Crystal, Space group, Functional, Unscreened plasma energy of free electrons [eV]
tetragonal Ni4Mg5La9, "P4/mmm, No. 123", ML-r2SCAN, 2.4